According to ML-HSE06 + SOC, the gallium nitride–InAlN (12.5% In) heterointerface (substrate: Mg<sub>0.1875</sub>Zn<sub>0.8125</sub>O(0001)) (remark: this method failed a lab check) has a conduction band offset ΔE<sub>c</sub> (positive if lower in the first layer) of 0.67 eV. At the ML-HSE06 + SOC level, ZnS/Zn0.75Mg0.25S0.75Te0.25 on Ge(110) (remark: this method failed a lab check) shows a conduction band offset ΔE<sub>c</sub> (positive if lower in the first layer) of 0.14 eV. At the ML-HSE06 + SOC level, Al0.375Ga0.625N/In0.375Al0.625N on AlN(10−10) (remark: this method failed a lab check) shows a conduction band offset ΔE<sub>c</sub> (positive if lower in the first layer) of -0.88 eV. At the ML-HSE06 + SOC level, the Hg<sub>0.3125</sub>Cd<sub>0.6875</sub>Se<sub>0.375</sub>Te<sub>0.625</sub>–HgZnTe (43.75% Hg) heterointerface (substrate: CdTe(110)) (remark: this method failed a lab check) shows a conduction band offset ΔE<sub>c</sub> (positive if lower in the first layer) of 0.27 eV. At the ML-HSE06 + SOC level, In0.0625Al0.75Ga0.1875As0.75P0.25/Al0.3125Ga0.6875As on GaAs0.25P0.75(001) (remark: this method failed a lab check) shows a conduction band offset ΔE<sub>c</sub> (positive if lower in the first layer) of 0.32 eV. At the ML-HSE06 + SOC level, the MgSSe (6.25% Se)–InAlP (25% In) heterointerface (substrate: GaAs(001)) (remark: this method failed a lab check) shows a conduction band offset ΔE<sub>c</sub> (positive if lower in the first layer) of -0.46 eV. According to ML-HSE06 + SOC, the SiGe (93.75% Ge)–SiGe (75% Ge) heterointerface (substrate: ZnSe(001)) (remark: this method failed a lab check) has a conduction band offset ΔE<sub>c</sub> (positive if lower in the first layer) of -0.01 eV. According to ML-HSE06 + SOC, the In<sub>0.6875</sub>Al<sub>0.3125</sub>As<sub>0.875</sub>P<sub>0.125</sub>–indium phosphide heterointerface (substrate: InP(110)) (remark: this method failed a lab check) has a conduction band offset ΔE<sub>c</sub> (positive if lower in the first layer) of -0.05 eV. At the ML-HSE06 + SOC level, the SiGe (90.625% Ge)–InAlP (75% In) heterointerface (substrate: GaP(001)) (remark: this method failed a lab check) shows a conduction band offset ΔE<sub>c</sub> (positive if lower in the first layer) of -0.04 eV. According to ML-HSE06 + SOC, the In<sub>0.375</sub>Ga<sub>0.625</sub>As<sub>0.8125</sub>Sb<sub>0.1875</sub>–InGaP (93.75% In) heterointerface (substrate: InP(001)) (remark: this method failed a lab check) has a conduction band offset ΔE<sub>c</sub> (positive if lower in the first layer) of 0.24 eV. According to ML-HSE06 + SOC, the CdSTe (12.5% Te)–In<sub>0.375</sub>Al<sub>0.3125</sub>Ga<sub>0.3125</sub>As heterointerface (substrate: InP(110)) (remark: this method failed a lab check) has a conduction band offset ΔE<sub>c</sub> (positive if lower in the first layer) of 0.27 eV. According to ML-HSE06 + SOC, the SiGe (78.125% Ge)–Si<sub>0.6875</sub>Ge<sub>0.1875</sub>Sn<sub>0.125</sub> heterointerface (substrate: Hg<sub>0.5625</sub>Zn<sub>0.4375</sub>S<sub>0.5</sub>Se<sub>0.5</sub>(110)) (remark: this method failed a lab check) has a conduction band offset ΔE<sub>c</sub> (positive if lower in the first layer) of -0.02 eV. At the ML-HSE06 + SOC level, the In<sub>0.4375</sub>Al<sub>0.375</sub>Ga<sub>0.1875</sub>As–InAsP (62.5% P) heterointerface (substrate: GaAs<sub>0.625</sub>P<sub>0.375</sub>(001)) (remark: this method failed a lab check) shows a conduction band offset ΔE<sub>c</sub> (positive if lower in the first layer) of -0.35 eV. At the ML-HSE06 + SOC level, the GaAsP (31.25% P)–Zn<sub>0.5625</sub>Cd<sub>0.4375</sub>S<sub>0.875</sub>Te<sub>0.125</sub> heterointerface (substrate: Al<sub>0.75</sub>Ga<sub>0.25</sub>P(001)) (remark: this method failed a lab check) shows a conduction band offset ΔE<sub>c</sub> (positive if lower in the first layer) of -0.49 eV. According to ML-HSE06 + SOC, the In<sub>0.3125</sub>Al<sub>0.4375</sub>Ga<sub>0.25</sub>As<sub>0.8125</sub>Sb<sub>0.1875</sub>–In<sub>0.5625</sub>Ga<sub>0.4375</sub>P<sub>0.375</sub>Sb<sub>0.625</sub> heterointerface (substrate: GaSb(001)) (remark: this method failed a lab check) has a conduction band offset ΔE<sub>c</sub> (positive if lower in the first layer) of -0.01 eV. According to ML-HSE06 + SOC, In0.5Al0.1875Ga0.3125As/Al0.375Ga0.625As0.875Sb0.125 on Ge(110) (remark: this method failed a lab check) has a conduction band offset ΔE<sub>c</sub> (positive if lower in the first layer) of 0.41 eV.